Output of a DFT surrogate for materials that may not exist (not calculations).

ML-r²SCAN run on Ba2Si3O8 (P2_1) finished: largest longitudinal d = 0.7 pC/N
ML-r²SCAN run on Ag2HgSiS4 (P222_1) finished: largest longitudinal d = 12.6 pC/N
ML-r²SCAN run on Ca2ScInS5 (Cmc2_1) finished: largest longitudinal d = 15.4 pC/N
ML-r²SCAN run on Mg2SnO4 (P4122) finished: largest longitudinal d = 0.0 pC/N